Estimated by a model fitted to DFT

Q: What does ML-estimated r2SCAN give for Hf-vacancy-assisted migration of Hf-site Y in monoclinic hafnium dioxide (net charge -5)?
A: The migration barrier is 2.66 eV.

Task: estimate the ML-predicted HSE06 result for Re on Ga's site next to interstitial H in beta-Ga2O3 [C2/m].
Answer: binding energy (positive if they attract) (Re_Ga(+3) + H_i(+1) → Re_Ga–H_i(+4)) -1.06 eV